Q: What does ML-r²SCAN with HSE06 band edges give for a film of RhTe on ZnO(000-1) (remark: this method failed a lab check)?
A: The n-SBH is 1.40 eV.

Task: estimate the ML-r²SCAN result for Fe8Ir3RhC4 in I-43m.
Answer: bare plasma frequency ωpl 2.18 eV

Task: estimate the ML-HSE result for the (22-3) surface of CaZrGe2O7 in C2 (from the bulk band edges).
Answer: E_vac − E_VBM 8.89 eV

Q: What does ML-r²SCAN with HSE06 band edges give for the point defect V_O in La2PtO5 in P-1, no. 2 (remark: further charges may be stable)?
A: The (+1/0) level relative to the valence band maximum is 1.04 eV.

Q: What does ML-r²SCAN give for Ti2NiAg in P4/nmm?
A: The incompressibility is 135 GPa.

Q: What does ML-r²SCAN+rVV10 give for bilayer Nb2PdTe6 (remark: this method failed a lab check)?
A: The separation work is 0.360 J/m^2.

Q: What does ML-r²SCAN give for amorphous SiO2/HfO2 with an oxide layer of 75% Lu and 25% Ag (remark: a learned potential made the glass; this method failed a lab check; the HfO2 is largely crystalline)?
A: The threshold voltage shift is -0.592 V.

Q: What does ML-r²SCAN+rVV10 give for Hg2Be2AuAlTe6 in C2?
A: The formation energy is -0.29 eV/atom.

Q: What does ML-r²SCAN give for La2Ce2Lu2AsPN10 in P21/c?
A: The rigidity modulus is 86 GPa.

Q: What does ML-r²SCAN give for TbMo2SbO9 in C2/c, no. 15?
A: The effective hole mass is 12.7 m0.

Task: estimate the ML-r²SCAN result for a (010) slab of Y2Pt2Bi in Pmmm, no. 47.
Answer: E_vac − EF 4.29 eV

Q: What does ML-r²SCAN give for a (112) slab of CsBa3B4HN20 in Pnma, no. 62?
A: The surface energy per unit area is 0.37 J/m^2.

Task: estimate the ML-r²SCAN+rVV10 result for the VS2Br2 homobilayer (remark: this method failed a lab check).
Answer: separation work 0.220 J/m^2

Q: What does ML-PBEsol with spin–orbit coupling give for TiOs in Pm-3m, no. 221?
A: The room-temperature resistivity is 5.0 micro-ohm cm.

Q: What does ML-r²SCAN+rVV10 give for fcc Cu(111)/rock-salt HgPo(100) (remark: this method failed a lab check)?
A: The interface separation energy is 1.75 J/m^2.

Task: estimate the ML-r²SCAN+rVV10 result for amorphous zirconium niobium oxide (Zr0.7Nb0.3O2.15) (remark: a learned potential made the glass).
Answer: Young modulus 121 GPa

Task: estimate the ML-r²SCAN with HSE06 band edges result for a film of ZrRu on AlGaN2(10-10) (remark: this method failed a lab check).
Answer: n-SBH 1.44 eV

Q: What does an ML model of a dielectric-dependent hybrid with spin–orbit coupling give for the junction between LaScO3 and PbHf0.5Ti0.5O3, (001) orientation, at the in-plane lattice constant of KTaO3 (remark: this method failed a lab check)?
A: The conduction band lineup (PbHf0.5Ti0.5O3 measured from LaScO3) is -2.12 eV.

Task: estimate the ML-r²SCAN result for the a-Al2O3/largely disordered Zr3Os interface (remark: a learned potential made the glass; this method failed a lab check).
Answer: gate electrode EWF 3.62 eV

Task: estimate the ML-r²SCAN+rVV10 with HSE06 band edges result for tetragonal AlInP2(100) [zincblende (110)] covered by monoclinic TaSb2(20-1) (remark: this method failed a lab check).
Answer: n-SBH 0.98 eV

Task: estimate the ML-r²SCAN+rVV10 result for amorphous zinc gallium tungsten zirconium oxide (Zn0.41Ga0.23W0.22Zr0.14O1.695) (remark: a learned potential made the glass).
Answer: ρ 5.77 g/cc

Task: estimate the ML-r²SCAN result for TiAl2 on GaN(10-10).
Answer: interfacial energy 0.61 J/m^2

Task: estimate the ML-r²SCAN+rVV10 result for NpRhSe2 in Pmm2, no. 25.
Answer: incompressibility 85 GPa

Q: What does ML-r²SCAN+rVV10 give for amorphous AlSrSiON (30.1 at.% Al, 7.1 at.% Sr, 4.6 at.% Si, 51.8 at.% O and 6.4 at.% N) (remark: a learned potential made the glass)?
A: The ρ is 3.28 g/cc.